# Machine-learning estimates for real and hypothetical materials (not simulated directly)

| Crystal | Space group | System | Theory | Ionisation energy [eV] |
|---|---|---|---|---|
| LaN(111) surface | Fm-3m, #225 | from the bulk band edges | ML-r²SCAN | 2.15 |
| Pt2MnO5(010) surface | Cmcm, #63 | from the bulk band edges | ML-r²SCAN | 6.25 |